Machine-learning estimates, not calculations

{"formula": "θ-aluminum(III) oxide", "case": "F_{O}–Cᵢ", "xc": "ML-DFT-HSE06", "binding energy (positive if they attract) (Fermi level at the conduction band's bottom) [eV]": 1.56}
{"formula": "aluminium nitride (AlN)", "case": "Fe_{Al}–Sc_{Al}", "xc": "ML-estimated DFT-HSE06", "binding energy (positive if they attract) (between neutral defects) [eV]": 0.05}
{"formula": "monoclinic gallium sesquioxide", "case": "Al_{Ga}–N_{O}", "xc": "surrogate DFT-HSE06", "binding energy (positive if they attract) (Al_Ga(0) + N_O(+4) + h⁺ → Al_Ga–N_O(+5)) [eV]": -0.53}
{"formula": "bixbyite In2O3", "sg": "Ia-3", "case": "Cl on O's site next to W on In's site", "xc": "ML-estimated DFT-HSE06", "binding energy (positive if they attract) (Cl_O(+1) + W_In(+3) → Cl_O–W_In(+4)) [eV]": -1.33}
{"formula": "magnesium monoxide (MgO)", "case": "N_{O}–S_{O}", "xc": "ML-predicted DFT-HSE06", "binding energy (positive if they attract) (Fermi level at the valence band's top) [eV]": 0.58}
{"formula": "wurtzite ZnO", "sg": "P63mc", "case": "N on O's site next to interstitial K", "xc": "ML-DFT-HSE06", "binding energy (positive if they attract) (N_O(+3) + K_i(+1) → N_O–K_i(+4)) [eV]": -1.07}
{"formula": "alpha-quartz silicon(IV) oxide", "sg": "P3₂21", "case": "Ga_{Si}–Sn_{Si}", "xc": "estimated DFT-HSE06", "binding energy (positive if they attract) (Ga_Si(+1) + Sn_Si(0) → Ga_Si–Sn_Si(+1)) [eV]": 0.17}
{"formula": "rutile titanium(IV) oxide", "case": "Lu_{Ti}–Si_{Ti}", "xc": "ML-DFT-HSE06", "binding energy (positive if they attract) (Lu_Ti(-1) + Si_Ti(0) → Lu_Ti–Si_Ti(-1)) [eV]": 0.1}
{"formula": "indium monophosphide (InP)", "case": "B_{In}–Hf_{In}", "xc": "ML-DFT-HSE06", "binding energy (positive if they attract) (Fermi level at the conduction band's bottom) [eV]": -0.01}
{"formula": "hafnium(IV) silicate (HfSiO₄)", "sg": "I4₁/amd", "case": "Lu_{Si}–Mg_{Hf}", "xc": "surrogate DFT-HSE06", "binding energy (positive if they attract) (between neutral defects) [eV]": 1.61}
{"formula": "beta-Si3N4", "sg": "P63/m", "case": "Ta on Si's site next to interstitial H", "xc": "ML-predicted DFT-HSE06", "binding energy (positive if they attract) (Ta_Si(+1) + H_i(+1) → Ta_Si–H_i(+2)) [eV]": -0.51}
{"formula": "germanium (Ge)", "case": "Liᵢ–Liᵢ", "xc": "ML-estimated DFT-HSE06", "binding energy (positive if they attract) (Li_i(+1) + Li_i(+1) → Li_i–Li_i(+2)) [eV]": -0.24}
{"formula": "gallium mononitride (GaN)", "case": "Sn_{Ga}–Fᵢ", "xc": "estimated DFT-HSE06", "binding energy (positive if they attract) (Sn_Ga(+1) + F_i(+1) → Sn_Ga–F_i(+2)) [eV]": -0.59}
{"formula": "Si2N2O", "sg": "Cmc21", "case": "Fe on Si's site next to Ga on Si's site", "xc": "estimated DFT-HSE06", "binding energy (positive if they attract) (Fe_Si(+1) + Ga_Si(0) → Fe_Si–Ga_Si(+1)) [eV]": 0.46}
{"formula": "zinc-blende Si₀.₅Ge₀.₅", "case": "F_{Si}–Oᵢ, atomically ordered alloy", "xc": "surrogate DFT-HSE06", "binding energy (positive if they attract) (F_Si(-1) + O_i(0) → F_Si–O_i(-1)) [eV]": 1.17}
{"formula": "2H-moly disulfide", "sg": "P6₃/mmc", "case": "B_{Mo}–C_{S}", "xc": "estimated DFT-HSE06", "binding energy (positive if they attract) (B_Mo(-1) + C_S(-1) → B_Mo–C_S(-2)) [eV]": 0.42}